Estimates for ideal, clean interfaces

ML-r²SCAN+rVV10 run on cubic HoTl(110)/CsCl-type NdHg(110) finished: interface separation energy = 2.13 J/m2
ML-r²SCAN+rVV10 run on I4/mmm Th2N2Te(101) on P4mm BaTiO3(100) finished: interface separation energy = 2 J/m2
ML-r²SCAN+rVV10 run on tetragonal CuAu(001)/hexagonal CdSe(0001)A (remark: this method failed a lab check: work of separation) finished: interface separation energy = 1.44 J/m2
ML-r²SCAN+rVV10 run on TiO₂(100) (P4₂/mnm)/trigonal SrMg₂Sb₂(101̄1) finished: interface separation energy = 0.64 J/m2
ML-r²SCAN+rVV10 run on P4/mmm Ba2Nb5O9(001) on I-43d Cu15Si4(100) finished: interface separation energy = 1.28 J/m2
ML-r²SCAN+rVV10 run on cubic Fe(110)/rhombohedral KLaO₂(101̄4) (remark: this method failed a lab check: work of separation) finished: interface separation energy = 0.64 J/m2
ML-r²SCAN+rVV10 run on tetragonal YSi₂(103)/L10 NbIr(101) finished: interface separation energy = 3.36 J/m2
ML-r²SCAN+rVV10 run on tetragonal InBi(001)/cubic SrTiO₃(100) (remark: this method failed a lab check: work of separation) finished: interface separation energy = 0.49 J/m2
ML-r²SCAN+rVV10 run on Pm-3n W(111) on P-3m1 CaMg2N2(0001) (remark: this method failed a lab check: work of separation) finished: interface separation energy = 2.94 J/m2
ML-r²SCAN+rVV10 run on cubic HfB₁₂(111)/cubic RuAl(100) finished: interface separation energy = 6.68 J/m2
ML-r²SCAN+rVV10 run on Ni(111)/B-terminated NbB₂(0001) interface (remark: this method has passed no lab check, and failed one on pairs that react) finished: work of interfacial separation per unit area = 4.73 J/m2
ML-r²SCAN+rVV10 run on orthorhombic BaAg₂(011)/monoclinic Ga₂O₃(100) (remark: this method failed a lab check: work of separation) finished: interface separation energy = 0.85 J/m2
ML-r²SCAN+rVV10 run on cubic RuAl(110)/cubic YPt₃(111) finished: interface separation energy = 3.64 J/m2
ML-r²SCAN+rVV10 run on Ca(001)/HfSiO₄(100) interface (remark: this method failed a lab check: a work of adhesion's change between two substrates) finished: work of interfacial separation per unit area = 1.26 J/m2
ML-r²SCAN+rVV10 run on tetragonal CuMnAs(001)/cubic BN(111)B (remark: this method failed a lab check: work of separation) finished: interface separation energy = 2.35 J/m2
ML-r²SCAN+rVV10 run on orthorhombic TiGe₂(010)/fcc Au(111) finished: interface separation energy = 2.38 J/m2